## CaSnSe<sub>2</sub>S<sub>2</sub> (space group No. 195), at 300 K
ML-r2SCAN+rVV10 results
90% thermal conductivity accumulation frequency: 96 1/cm